K4PbF6 in R-3c / ML-r²SCAN / electron effective mass 2.4 m_e
W2AlLaBa3O12 in R3m, No. 160 / ML-r²SCAN / electron effective mass 2.1 m_e
Na4MgF6 in Ibam / ML-r²SCAN / electron effective mass 0.6 m_e
C7H8ClNO in P21/c, No. 14 / ML-r2SCAN+rVV10 / electron effective mass 5 m_e
Sr4N2AtF in C222 / ML-r2SCAN+rVV10 / electron effective mass 0.4 m_e
Ag6Be3Ac4O12 in I4122, No. 98 / ML-r²SCAN / electron effective mass 0.6 m_e
Ni2YNaF8 in I422, No. 97 / ML-r²SCAN / electron effective mass 10 m_e
CoCaLiF6 in C2/c, No. 15 / ML-r2SCAN+U / electron effective mass 48 m_e
SrGaF5 in P212121 / ML-r²SCAN / electron effective mass 0.6 m_e
CoLi6Cl8 in R-3, No. 148 / ML-r2SCAN+U+rVV10 / electron effective mass 32 m_e
Sn2CuYBa2S7 in Aea2, No. 41 / ML-r2SCAN+rVV10 / electron effective mass 0.8 m_e
Na3RbCs2H6 in C2/c, No. 15 / ML-r2SCAN+rVV10 / electron effective mass 0.6 m_e
LaKGeS4 in P21, No. 4 / ML-r2SCAN+rVV10 / electron effective mass 1.4 m_e
MgAu2S4O16 in Fdd2, No. 43 / ML-r²SCAN / electron effective mass 13 m_e
TaNiNdCaO6 in P-1, No. 2 / ML-r2SCAN+U / electron effective mass 6 m_e
KBF4 in P21/m / ML-r2SCAN+rVV10 / electron effective mass 0.6 m_e
CsLuF4 in Cmcm / ML-r²SCAN / electron effective mass 0.5 m_e
Cs2AsH in Cmcm / ML-r2SCAN+rVV10 / electron effective mass 0.4 m_e
TlScTm4S6O2 in P21/c, No. 14 / ML-r2SCAN, without spin-orbit coupling, over all directions / electron effective mass 1.5 m_e
PuRbTeO6 in Imma, No. 74 / ML-r²SCAN / electron effective mass 2.5 m_e
PbScCsBr6 in P312, No. 149 / ML-r2SCAN+U+rVV10 / electron effective mass 18 m_e
VMnMgO4 in C2221, No. 20 / ML-r²SCAN / electron effective mass 10 m_e
Zn2Si2Sn2GeAs8 in P-1, No. 2 / ML-r²SCAN / electron effective mass 0.18 m_e
Ga2Sr4O7 in P21/c, No. 14 / ML-r2SCAN, without spin-orbit coupling, over all directions / electron effective mass 0.4 m_e
ZnH4AuClF4 in C2/m, No. 12 / ML-r2SCAN+rVV10 / electron effective mass 0.8 m_e
Ba2NI in R-3m / ML-r²SCAN / electron effective mass 0.5 m_e
FeK2RbO4 in I-42m, No. 121 / ML-r2SCAN+U / electron effective mass 7 m_e
Ir2SnS5 in P2/m, No. 10 / ML-r2SCAN+rVV10 / electron effective mass 0.9 m_e
SnFr6I8 in R-3, No. 148 / ML-r2SCAN+rVV10 / electron effective mass 1.8 m_e
ThBaS3 in Cmcm, No. 63 / ML-r²SCAN / electron effective mass 0.7 m_e
Al2C3N6 in R-3c, No. 167 / ML-r2SCAN+rVV10 / electron effective mass 1.0 m_e
C2H7BF4N4O in P21/c, No. 14 / ML-r²SCAN / electron effective mass 6 m_e